Estimates, from a fitted model

Columns: ML-estimated band gap energy [eV]; ML-estimated modulus of rigidity [GPa]; ML-estimated static relative permittivity
Tl$_{4}$SnS$_{1.2}$O$_{2.8}$: 1.76 10.2 19
H$_{2}$C$_{5}$Br$_{2}$N$_{4}$: 3.19 5.9 4.3
KMo$_{2}$O$_{8}$Sc: 3.90 18.1 9
Cs2C4Cl3O6: 4.52 5.8 4.6
CaS$_{3}$SbTl: 1.88 17.5 30
CsF$_{6}$GaNa: 5.45 11.7 5.8
PRbSe$_{4}$Sr: 2.75 10.4 9
BaNb$_{2}$O$_{7}$Y: 3.51 63 54